Estimates for ideal, clean interfaces

According to ML-r2SCAN+rVV10, a pyrite-type PdSb2(110)/hexagonal NiSb(10-11) junction has a work of separation W_sep of 2.13 J/m^2.

At the ML-r2SCAN+rVV10 level, a tetragonal YB4(110)/orthorhombic Pd3Te2(021) junction shows a work of separation W_sep of 2.9 J/m^2.

At the ML-r2SCAN+rVV10 level, a bcc Nb(110)/orthorhombic Ag2SeO4(011) junction (remark: this method failed a lab check: work of separation) shows a work of separation W_sep of 4.4 J/m^2.

At the ML-r2SCAN+rVV10 level, Pm-3m Fe4N(111) on Fddd RuGa2(001) (remark: this method failed a lab check: work of separation) shows a work of separation W_sep of 3.99 J/m^2.

At the ML-r2SCAN+rVV10 level, P63/mmc Re(0001) on Fm-3m Co2MnAl(111) shows a work of separation W_sep of 4.99 J/m^2.

According to ML-r2SCAN+rVV10, a cubic Laves phase ScNi2(100)/cubic FeSi(100) junction (remark: this method failed a lab check: work of separation) has a work of separation W_sep of 3.82 J/m^2.

At the ML-r2SCAN+rVV10 level, a cubic La(111)/hexagonal LiO(10-12) junction (remark: this method failed a lab check: work of separation) shows a work of separation W_sep of 7.99 J/m^2.

At the ML-r2SCAN+rVV10 level, a tetragonal Ta2Se(001)/bcc Cr(100) junction shows a work of separation W_sep of 1.22 J/m^2.

According to ML-r2SCAN+rVV10, a hcp Os(0001)/trigonal SiO2(10-10) junction (remark: this method failed a lab check: work of separation) has a work of separation W_sep of 2.82 J/m^2.

According to ML-r2SCAN+rVV10, an antifluorite Rh2P(110)/tetragonal Cu2ZnSnSe4(100) junction (remark: this method failed a lab check: work of separation) has a work of separation W_sep of 1.66 J/m^2.

According to ML-r2SCAN+rVV10, a body-centered tetragonal In(110)/AlB2-type YbSi2(11-20) junction has a work of separation W_sep of 1.09 J/m^2.

According to ML-r2SCAN+rVV10, the Re(0001)/C-terminated Ti3AlC(111) interface (remark: this method has passed no lab check, and failed one on pairs that react) has a work of separation W_sep of 5.55 J/m^2.